a-Ga2O3–SiO2–SnO2–In2O3 (27 mol% Ga2O3, 33.8 mol% SiO2, 31.1 mol% SnO2, 8.1 mol% In2O3) | ML-r2SCAN+rVV10 (remark: a learned potential made the glass) | elastic modulus 101 GPa
a-SiO2–SrO–GeO2 (54 mol% SiO2, 23 mol% SrO, 23 mol% GeO2) | ML-r2SCAN+rVV10 (remark: a learned potential made the glass) | elastic modulus 61 GPa
a-Bi72Al11H17 (at.%, 1.800 g/cc) | ML-r2SCAN+rVV10 (remark: a learned potential made the glass) | elastic modulus 29.8 GPa
a-B2O3–TiO2–SiO2 (46 mol% B2O3, 35 mol% TiO2, 19 mol% SiO2) | ML-r2SCAN+rVV10 (remark: a learned potential made the glass) | elastic modulus 44.6 GPa
a-Al2O3–Nb2O5–SiO2 (88.3 mol% Al2O3, 5.8 mol% Nb2O5, 5.8 mol% SiO2) | ML-r2SCAN+rVV10 (remark: a learned potential made the glass) | elastic modulus 157 GPa
a-Nb2O5–TiO2 (68.1 mol% Nb2O5, 31.9 mol% TiO2) | ML-r2SCAN+rVV10 (remark: a learned potential made the glass) | elastic modulus 73 GPa
a-Pb19Ga6B75 (at.%) | ML-r2SCAN (remark: a learned potential made the glass; the modulus is about 15% above a fully relaxed glass's) | elastic modulus 89 GPa
a-HfO2–Y2O3–Ta2O5 (90.7 mol% HfO2, 6 mol% Y2O3, 3.3 mol% Ta2O5) | ML-r2SCAN+rVV10 (remark: a learned potential made the glass) | elastic modulus 144 GPa
a-Ga2O3–ZnO–SnO2 (29 mol% Ga2O3, 37.4 mol% ZnO, 33.5 mol% SnO2) | ML-r2SCAN+rVV10 (remark: a learned potential made the glass) | elastic modulus 115 GPa
amorphous Co59Ta28Ni13 | ML-r2SCAN (remark: a learned potential made the glass; the modulus is about 15% above a fully relaxed glass's) | elastic modulus 167 GPa
a-In7Ge29Sb6Se58 (at.%) | ML-r2SCAN+rVV10 (remark: a learned potential made the glass) | elastic modulus 23.8 GPa
amorphous Ni36Al34Hf30 oxynitride with 38% N | ML-r2SCAN+rVV10 (remark: a learned potential made the glass) | elastic modulus 147 GPa
a-Sb28Se49S23 (at.%) | ML-r2SCAN+rVV10 (remark: a learned potential made the glass) | elastic modulus 18.4 GPa
amorphous Sn70Si22In8 oxide | ML-r2SCAN+rVV10 (remark: a learned potential made the glass) | elastic modulus 106 GPa
amorphous Zr26.2La12.3O43.1N18.5 | ML-r2SCAN+rVV10 (remark: a learned potential made the glass) | elastic modulus 114 GPa
a-Ti19B23P17Se41 (at.%) | ML-r2SCAN+rVV10 (remark: a learned potential made the glass) | elastic modulus 47.1 GPa